## Na8CeSe6 [R-3]
ML-r2SCAN + spin-orbit coupling results
valence spin splitting coefficient α: 0.0000 eV Å

## Na2SrCeBr8 [P2/m, #10]
ML-r2SCAN + spin-orbit coupling results
valence spin splitting coefficient α: 0.0000 eV Å

## BiZnVO5 [P2_1/c, #14]
ML-r2SCAN + spin-orbit coupling results
valence spin splitting coefficient α: 0.0000 eV Å

## BiSb3Se6 [P2_1/m, #11]
ML-r2SCAN + spin-orbit coupling results
valence spin splitting coefficient α: 0.0000 eV Å